crystal	space group	system	method	remark	result
BaAlIO6	P-42m	-	ML-r2SCAN	-	electron effective mass 0.63 m_e
LiAlMo4O8	F-43m	-	ML-r2SCAN+U	-	hole mass 4.5 m_e
non-crystalline As$_{0.72}$Te$_{0.21}$Sb$_{0.07}$	-	-	ML-r2SCAN	a learned potential made the glass	static dielectric constant 23.5
Rb8Te3H8O	R-3m	-	ML-r2SCAN+rVV10	-	hole mass 5.5 m_e
YSrIn$_4$	F-43m	-	ML-r2SCAN	-	plasma frequency 4.32 eV
Cu4ZnRh	Pmmn	(001) surface	ML-r2SCAN	-	adsorption energy of NH3 by r2SCAN -0.77 eV
Cs$_2$Hf(IO$_3$)$_6$	R-3	300 K	ML-r2SCAN	-	isotopically pure lattice thermal conductivity 1.01 W/(m K)
crystalline Nb$_3$Re/a-ZrO$_2$ interface	-	-	ML-r2SCAN	a learned potential made the glass	unrelaxed work of separation 3.50 J/m²
Rh$_6$TeMg	C2/m	-	ML-HSE06	-	estimated band gap 0.00 eV
ordered Cd$_{0.5}$Zn$_{0.5}$Al$_2$O$_4$	P-1	-	ML-r2SCAN	-	bulk modulus 159 GPa
CuPd$_{14}$In	Amm2	-	ML-r2SCAN	-	estimated band gap 0.00 eV
K$_2$Co$_3$S$_4$	Ibam	-	ML-r2SCAN	without LO-TO splitting	highest zone-center phonon 339 cm-1
Ac$_3$SnC (110) surface	Pm-3m	-	ML-r2SCAN	-	work function 2.27 eV
Rb2NiO2	Pbcn	(011) surface	ML-r2SCAN+rVV10	-	surface energy 0.37 J/m2
strontium yttrium oxide	Fd-3m	substitutional Co impurity at the Y site (CoY)	ML-r2SCAN with HSE06 band edges	further charges may be stable	transition level above valence band (0/-1) 2.45 eV
Ba$_8$Hf$_4$PtO$_3$	C2/m	-	ML-r2SCAN0	-	formation energy -1.17 eV/atom
non-crystalline Sn$_{0.71}$In$_{0.26}$Zr$_{0.03}$O$_x$	-	-	ML-r2SCAN+rVV10	a learned potential made the glass	formation energy -1.81 eV/atom
Al$_4$TiO$_8$	C2/m	substitutional Ga impurity at the Ti site (GaTi), growth conditions most conducive to defect formation	ML-r2SCAN with HSE06 band edges	further charges may be stable	formation energy with Fermi level in mid gap 0.79 eV
KSbO$_3$/SrZrO$_3$ heterostructure grown on KTaO$_3$(001)	-	-	an ML model of a dielectric-dependent hybrid+SOC	this method failed a lab check	hole barrier from the first layer into the second -0.03 eV
Sc$_2$Ga$_4$Si$_6$O$_{21}$	P-42m	-	ML-HSE06, on the structure from r2SCAN	-	electronic permittivity in HSE06 3.01
La$_5$Si$_3$/InGaAs$_2$(110) interface	-	-	ML-r2SCAN with HSE06 band edges	this method failed a lab check	electron barrier -0.11 eV
CsK$_2$Au$_3$P$_2$	R-3m	300 K	ML-r2SCAN	-	isotopically pure lattice thermal conductivity 0.68 W/(m K)
hafnium	Cmce	dilute Mo dopant	ML-r2SCAN+rVV10	-	heat of solution from its element 0.89 eV
Pb$_2$Cu$_3$B$_4$O$_{11}$	P2/c	-	ML-r2SCAN	-	electronic permittivity by r2SCAN 4.01
ZnFeO3	P-1	Fe and Zn on each other's sites, charge: 0	ML-r2SCAN+U	-	energy to exchange two nearby atoms 0.64 eV
PbTiO$_3$/BiSc$_{0.25}$In$_{0.75}$O$_3$ heterostructure grown on GdScO$_3$(001)	-	-	an ML model of a dielectric-dependent hybrid+SOC	this method failed a lab check	hole barrier from the first layer into the second 0.23 eV
non-crystalline Si$_{0.6}$B$_{0.19}$Ge$_{0.16}$Zr$_{0.05}$O$_x$	-	-	ML-r2SCAN+rVV10	a learned potential made the glass	Young's modulus 52.3 GPa
MoGe$_2$O$_6$ (110) surface	C2/c	from the bulk band edges	ML-r2SCAN+U	-	ionization potential 6.11 eV
Pt3Hf on amorphous Al2O3 with 7 O/nm² between them	-	-	ML-r2SCAN	a learned potential made the glass; this method failed a lab check	effective work function 5.77 eV
TaTi$_3$InSn$_4$O$_{15}$	P-1	temperature: 300	ML-r2SCAN	-	mean lattice thermal conductivity with one isotope of each element at 300 K by the Boltzmann equation in r2SCAN 1.86 W/(m K)
D03-ordered Fe$_3$Al(111) with a B1 NdTe(100) overlayer, fit 3	-	-	ML-r2SCAN+rVV10	this method failed a lab check	work of separation 1.97 J/m²
NaNi3B2	P6222	-	ML-r2SCAN	-	resistivity at 300 K 22.3 μΩ cm